Surrogate-model predictions (not simulated directly):

crystal  symmetry  theory  remark  result
Cd(0001) on TiSi2(001) (C54 structure)  -  ML-r²SCAN+rVV10  this method failed a lab check  W_sep 1.42 J m-2
CsCe₂CuS₄  C2/m, no. 12  ML-hybrid DFT (HSE06)  -  predicted bandgap energy 2.16 eV
Zr₆MoRu₅  Immm, no. 71  ML-DFT (r2SCAN)  -  predicted bandgap energy 0.00 eV
Cs₃Ni₂O₄  P2₁/c, no. 14  ML-r²SCAN+U  -  effective mass of a hole (m*h) 16.7 m_e